Estimates for ideal, clean interfaces

| Formula | Method | Remark | Work of separation [J/m²] |
|---|---|---|---|
| Pm-3m MgAu(110) on P63mc GaN(10-10) | estimated r²SCAN+rVV10 | this method failed a lab check: work of separation | 1.54 |
| I4/mcm V5Si3(100) on P6/mmm YSi2(11-20) | estimated r²SCAN+rVV10 | - | 3.31 |
| Li2AgSb (110) on CaIr2P2 (10-10) | estimated r²SCAN+rVV10 | - | 1.46 |
| vanadium (110) on Nb2Se (001) | estimated r²SCAN+rVV10 | - | 2.89 |
| cobalt monogermanide (100) on hafnium (0001) | estimated r²SCAN+rVV10 | - | 4.29 |
| YCuO2 (11-22) on sodium bromide (100) | estimated r²SCAN+rVV10 | - | 0.65 |
| iron rhodium (111) on thorium (100) | estimated r²SCAN+rVV10 | - | 3.59 |
| magnesium titanate (01-12) on zirconium trisulfide (001) | estimated r²SCAN+rVV10 | - | 0.39 |
| Pmmn Ag3Sn(001) on Pnma Ca2Si(100) | estimated r²SCAN+rVV10 | this method failed a lab check: work of separation | 1.37 |
| Nb4O5 (100) on tantalum (100) | estimated r²SCAN+rVV10 | - | 4.26 |
| Ti3Ge (101) on Ir2Si (001) | estimated r²SCAN+rVV10 | - | 4.67 |
| cobalt distannide (101) on PtCoO2 (01-12) | estimated r²SCAN+rVV10 | - | 1.79 |
| corundum-structured alumina (11−20)/AgMg (110) interface | estimated r²SCAN+rVV10 | this method failed a lab check: a work of adhesion's change between two substrates | 1.08 |
| VIr3 (110) on platinum diselenide (0001) | estimated r²SCAN+rVV10 | - | 1.98 |
| tetragonal zirconia (100) on neodymium aluminate (10-14) | estimated r²SCAN+rVV10 | - | 2.14 |
| niobium monoboride (010)/cobalt aluminide (110) interface | estimated r²SCAN+rVV10 | this method has passed no lab check, and failed one on pairs that react | 4.23 |
| P21/c Pt5Se4(001) on P213 RhSi(111) | estimated r²SCAN+rVV10 | - | 1.99 |
| LaRu2 (111) on niobium pentoxide (100) | estimated r²SCAN+rVV10 | this method failed a lab check: work of separation | 2.16 |
| P63/mcm Ti5Si3(0001) on R-3m PdCoO2(0001) | estimated r²SCAN+rVV10 | - | 5.68 |
| lutetium (0001) on BaNbO3 (100) | estimated r²SCAN+rVV10 | - | 2.49 |
| Pnnm OsP2(101) on Fm-3m SrF2(110) | estimated r²SCAN+rVV10 | - | 0.42 |
| thorium dioxide (111) on yttrium disilicate (110) | estimated r²SCAN+rVV10 | - | 1.39 |
| ThNi2 (0001) on Ni3Sn4 (001) | estimated r²SCAN+rVV10 | - | 3.4 |
| Ag3Sn (100) on iridium (111) | estimated r²SCAN+rVV10 | - | 3.06 |